Estimates from a network trained on simulations for possibly hypothetical materials:

Compound & Functional & Remark & Young's modulus (Y) [GPa] \\
\hline
non-crystalline As₄₇Te₄₂Se₁₁ (at.%) & ML-r2SCAN+rVV10 & a learned potential made the glass & 19.2 \\
amorphous As26Ge21Te53 & ML-r2SCAN+rVV10 & a learned potential made the glass & 21.6 \\
a-Fe₇₀Mo₁₁B₁₉ (at.%) & ML-r2SCAN meta-GGA & a learned potential made the glass; the modulus is about 15% above a fully relaxed glass's & 173 \\
non-crystalline B₄C₉₆ (at.%, 3.193 g/cm3) & ML-r2SCAN+rVV10 & a learned potential made the glass & 718 \\